{"formula": "Ti8AsP7Pt8", "sg": "Pnma", "case": "Pt migration by the interstitial mechanism, path: the easiest", "xc": "ML-r2SCAN on a learned potential's paths", "migration energy ΔE_m [eV]": 0.89}
{"formula": "trigonal ScS2", "sg": "No. 164", "case": "V_S migration, path: the easiest", "xc": "ML-r2SCAN+rVV10 on a learned potential's paths", "migration energy ΔE_m [eV]": 0.89}
{"formula": "trigonal Cs2KCl3", "sg": "No. 164", "case": "V_K migration, ion charge: 1, path: the easiest", "xc": "ML-r2SCAN+rVV10 on a learned potential's paths", "migration energy ΔE_m [eV]": 0.73}
{"formula": "triclinic Hf3GeO8", "sg": "No. 2", "case": "V_O migration, ion charge: -2, path: the easiest", "xc": "ML-r2SCAN on a learned potential's paths", "migration energy ΔE_m [eV]": 0.79}
{"formula": "orthorhombic ordered Mg0.5Cd0.5S", "sg": "No. 26", "case": "V_Mg migration, ion charge: 2, path: the easiest", "xc": "ML-HSE06 on a learned potential's paths", "migration energy ΔE_m [eV]": 0.94}
{"formula": "CuZrCrSe4", "sg": "Imma", "case": "Cu migration by the vacancy mechanism, path: the easiest", "xc": "ML-r2SCAN on a learned potential's paths", "migration energy ΔE_m [eV]": 0.77}
{"formula": "hexagonal Mo5N6", "sg": "No. 193", "case": "V_N migration, path: the easiest", "xc": "ML-r2SCAN on a learned potential's paths", "migration energy ΔE_m [eV]": 3.19}
{"formula": "tetragonal La2CuO4 (lanthanum cuprate)", "sg": "No. 130", "case": "V_Cu migration, ion charge: 2, path: the easiest", "xc": "ML-r2SCAN on a learned potential's paths", "migration energy ΔE_m [eV]": 1.72}
{"formula": "PbB2Se4", "sg": "P21/c", "case": "B migration by the vacancy mechanism, charge: 1, path: the easiest", "xc": "ML-r2SCAN on a learned potential's paths", "migration energy ΔE_m [eV]": 1.30}
{"formula": "SrNi2Ge2", "sg": "I4/mmm", "case": "Ni migration by the interstitial mechanism, path: the easiest", "xc": "ML-r2SCAN on a learned potential's paths", "migration energy ΔE_m [eV]": 0.58}
{"formula": "monoclinic KLiZrS3", "sg": "No. 11", "case": "V_S migration, ion charge: -2, path: the easiest", "xc": "ML-r2SCAN on a learned potential's paths", "migration energy ΔE_m [eV]": 1.02}
{"formula": "orthorhombic Li2NiO2", "case": "V_O migration, ion charge: -2, path: the easiest", "xc": "ML-HSE06 on a learned potential's paths", "migration energy ΔE_m [eV]": 1.47}
{"formula": "rhombohedral Y4HfN4", "sg": "No. 166", "case": "V_N migration, path: the easiest", "xc": "ML-r2SCAN on a learned potential's paths", "migration energy ΔE_m [eV]": 2.93}
{"formula": "tetragonal DyTi2Ga4", "sg": "No. 139", "case": "V_Ga migration, path: the easiest", "xc": "ML-r2SCAN on a learned potential's paths", "migration energy ΔE_m [eV]": 0.73}
{"formula": "PbInGe4N7", "sg": "P31c", "case": "In migration by the interstitial mechanism, charge: 2, path: the easiest", "xc": "ML-HSE06 on a learned potential's paths", "migration energy ΔE_m [eV]": 0.88}
{"formula": "orthorhombic BaCu2O3", "sg": "No. 65", "case": "V_Ba migration, ion charge: 2, path: the easiest", "xc": "ML-r2SCAN on a learned potential's paths", "migration energy ΔE_m [eV]": 2.32}
{"formula": "trigonal CoO2 (cobalt dioxide)", "sg": "No. 164", "case": "V_O migration, ion charge: -2, path: the easiest", "xc": "ML-HSE06 on a learned potential's paths", "migration energy ΔE_m [eV]": 2.18}
{"formula": "rhombohedral Na2Sr3Si10", "sg": "No. 166", "case": "V_Si migration, path: the easiest", "xc": "ML-r2SCAN on a learned potential's paths", "migration energy ΔE_m [eV]": 0.68}
{"formula": "orthorhombic YRh", "sg": "No. 63", "case": "V_Rh migration, path: the easiest", "xc": "ML-r2SCAN on a learned potential's paths", "migration energy ΔE_m [eV]": 1.24}
{"formula": "monoclinic Ba8NiAu2", "sg": "No. 12", "case": "V_Ni migration, path: the easiest", "xc": "ML-r2SCAN on a learned potential's paths", "migration energy ΔE_m [eV]": 1.17}
{"formula": "tetragonal Mg3BeS4", "sg": "No. 121", "case": "V_Mg migration, ion charge: 2, path: the easiest", "xc": "ML-HSE06 on a learned potential's paths", "migration energy ΔE_m [eV]": 0.71}
{"formula": "orthorhombic LaMgTiN3", "sg": "No. 62", "case": "diffusion of interstitial magnesium, ion charge: 3, path: the easiest", "xc": "ML-r2SCAN on a learned potential's paths", "migration energy ΔE_m [eV]": 0.51}
{"formula": "monoclinic Ca2AcSbO6", "sg": "No. 7", "case": "V_O migration, ion charge: -2, path: the easiest", "xc": "ML-r2SCAN on a learned potential's paths", "migration energy ΔE_m [eV]": 0.59}
{"formula": "Ti3Ca3O", "sg": "Fd-3m", "case": "Ca migration by the vacancy mechanism, path: the easiest", "xc": "ML-r2SCAN on a learned potential's paths", "migration energy ΔE_m [eV]": 0.45}
{"formula": "Fe2MnRh", "sg": "I4mm", "case": "Fe migration by the interstitial mechanism, path: the easiest", "xc": "ML-r2SCAN on a learned potential's paths", "migration energy ΔE_m [eV]": 0.39}
{"formula": "monoclinic LaBi3Cr4O12", "sg": "No. 6", "case": "V_La migration, ion charge: 2, path: the easiest", "xc": "ML-r2SCAN on a learned potential's paths", "migration energy ΔE_m [eV]": 4.14}
{"formula": "cubic Hf16S7", "sg": "No. 217", "case": "V_S migration, path: the easiest", "xc": "ML-r2SCAN on a learned potential's paths", "migration energy ΔE_m [eV]": 2.43}
{"formula": "Li4La2Pu2ScF19", "sg": "Pm", "case": "Li migration by the vacancy mechanism, charge: 1, path: the easiest", "xc": "ML-r2SCAN on a learned potential's paths", "migration energy ΔE_m [eV]": 0.92}
{"formula": "tetragonal PbGeTe2", "sg": "No. 123", "case": "V_Te migration, ion charge: -2, path: the easiest", "xc": "ML-r2SCAN+rVV10 on a learned potential's paths", "migration energy ΔE_m [eV]": 1.02}
{"formula": "hexagonal BaHfSi3O9", "sg": "No. 188", "case": "diffusion of interstitial barium, ion charge: 2, path: the easiest", "xc": "ML-HSE06 on a learned potential's paths", "migration energy ΔE_m [eV]": 2.87}
{"formula": "CaMgSnS4", "sg": "P4122", "case": "Ca migration by the interstitial mechanism, charge: 2, path: the easiest", "xc": "ML-HSE06 on a learned potential's paths", "migration energy ΔE_m [eV]": 0.53}
{"formula": "Sn3Bi2As6", "sg": "R-3m", "case": "As migration by the interstitial mechanism, path: the easiest", "xc": "ML-r2SCAN+rVV10 on a learned potential's paths", "migration energy ΔE_m [eV]": 0.56}